Estimated by a model fitted to DFT

Task: estimate the ML-r2SCAN+rVV10 result for Sr3P4 (010) with a HoTe (100) overlayer (remark: this method failed a lab check: work of separation).
Answer: interfacial work of separation 0.8 J m⁻²

Q: What does ML-r2SCAN+rVV10 give for LiCl (100) with a Ti (10-10) overlayer (remark: this method failed a lab check: work of separation)?
A: The interfacial work of separation is 0.78 J m⁻².

Task: estimate the ML-r2SCAN+rVV10 result for MoO3 (100) with a TiGa3 (101) overlayer (remark: this method failed a lab check: work of separation).
Answer: interfacial work of separation 1.69 J m⁻²

Task: estimate the ML-r2SCAN+rVV10 result for Ca2AsI (0001) with a SnS (100) overlayer.
Answer: interfacial work of separation 0.21 J m⁻²

Task: estimate the ML-r2SCAN+rVV10 result for Fm-3m ThGe(100) on P6/mmm TiB2(0001).
Answer: interfacial work of separation 3.35 J m⁻²

Task: estimate the ML-r2SCAN+rVV10 result for I41/a CaWO4(001) on Fd-3m MgSc2S4(100).
Answer: interfacial work of separation 0.86 J m⁻²

Task: estimate the ML-r2SCAN+rVV10 result for AlF3 (01-12) with an YB2 (10-11) overlayer (remark: this method failed a lab check: work of separation).
Answer: interfacial work of separation 0.99 J m⁻²

Q: What does ML-r2SCAN+rVV10 give for MgAl2C2 (10-11) with an In (101) overlayer (remark: this method failed a lab check: work of separation)?
A: The interfacial work of separation is 0.83 J m⁻².

Task: estimate the ML-r2SCAN+rVV10 result for Pm-3m LaPb3(110) on P6/mmm TiB2(10-11).
Answer: interfacial work of separation 1.84 J m⁻²

Task: estimate the ML-r2SCAN+rVV10 result for InF3 (0001) with a Pd13Te3 (111) overlayer (remark: this method failed a lab check: work of separation).
Answer: interfacial work of separation 0.81 J m⁻²

Q: What does ML-r2SCAN+rVV10 give for Nb21S8 (110) with a Ta2Si (101) overlayer?
A: The interfacial work of separation is 4.4 J m⁻².

Task: estimate the ML-r2SCAN+rVV10 result for the TaN-terminated ε-TaN-type TaN (0001)–Al (111) interface (remark: this method has passed no lab check, and failed one on pairs that react).
Answer: interfacial work of separation 2.25 J m⁻²

Task: estimate the ML-r2SCAN+rVV10 result for YH2 (110) with a Fe2B (001) overlayer.
Answer: interfacial work of separation 2.57 J m⁻²

Task: estimate the ML-r2SCAN+rVV10 result for TiGa3 (112) with an Y2C (0001) overlayer.
Answer: interfacial work of separation 2.49 J m⁻²

Task: estimate the ML-r2SCAN+rVV10 result for OsAl2 (001) with an Y4C5 (110) overlayer (remark: this method failed a lab check: work of separation).
Answer: interfacial work of separation 2.22 J m⁻²

Q: What does ML-r2SCAN+rVV10 give for the NiGe (011)–V (110) interface (remark: this method has passed no lab check, and failed one on pairs that react)?
A: The interfacial work of separation is 3.81 J m⁻².

Q: What does ML-r2SCAN+rVV10 give for Pbcn W2C(101) on P63mc CuI(10-10) (remark: this method failed a lab check: work of separation)?
A: The interfacial work of separation is 1.77 J m⁻².

Q: What does ML-r2SCAN+rVV10 give for NaBr (100) with a cubic CuI (100) overlayer?
A: The interfacial work of separation is 0.26 J m⁻².

Q: What does ML-r2SCAN+rVV10 give for Ca2Ge (001) with a HfSiS (001) overlayer (remark: this method failed a lab check: work of separation)?
A: The interfacial work of separation is 0.76 J m⁻².

Task: estimate the ML-r2SCAN+rVV10 result for NdPt2 (110) with a MgB2 (10-11) overlayer.
Answer: interfacial work of separation 2.9 J m⁻²

Q: What does ML-r2SCAN+rVV10 give for BaAu2O4 (110) with a TiN (100) overlayer (remark: this method failed a lab check: work of separation)?
A: The interfacial work of separation is 1.98 J m⁻².

Q: What does ML-r2SCAN+rVV10 give for Fm-3m CaO(100) on Pnma BaH2(001)?
A: The interfacial work of separation is 0.66 J m⁻².

Q: What does ML-r2SCAN+rVV10 give for P63mc BeO(10-10) on Pnnm FeAs2(010)?
A: The interfacial work of separation is 0.42 J m⁻².

Task: estimate the ML-r2SCAN+rVV10 result for YPO4 (110) with a PbBrF (001) overlayer.
Answer: interfacial work of separation 0.32 J m⁻²